According to an ML model of a dielectric-dependent hybrid + spin-orbit coupling, the NaTaO3–SrTi0.75Hf0.25O3 heterointerface, pseudomorphic on BaSnO3(001) (remark: this method failed a lab check) has a CBO (SrHf0.25Ti0.75O3 − NaTaO3) of -0.17 eV.

According to an ML model of a dielectric-dependent hybrid + spin-orbit coupling, the β-Ga0.5Al1.5O3–β-AlGa0.75In0.25O3 heterointerface, pseudomorphic on β-Al0.25Ga1.75O3(−201) (remark: this method failed a lab check) has a CBO (β-AlIn0.25Ga0.75O3 − β-Al1.5Ga0.5O3) of -0.60 eV.

At the ML model of a dielectric-dependent hybrid + spin-orbit coupling level, the β-Al0.25In0.25Ga1.5O3–β-AlGaO3 heterointerface, pseudomorphic on β-Al0.25Ga1.75O3(001) (remark: this method failed a lab check) shows a CBO (β-AlGaO3 − β-Al0.25In0.25Ga1.5O3) of 0.93 eV.

At the ML model of a dielectric-dependent hybrid + spin-orbit coupling level, the Ba0.5Sr0.5Zr0.75Ti0.25O3–KTaO3 heterointerface, pseudomorphic on Ba0.5Sr0.5Zr0.75Ti0.25O3(001) (remark: this method failed a lab check) shows a CBO (KTaO3 − Ba0.5Sr0.5Zr0.75Ti0.25O3) of -0.61 eV.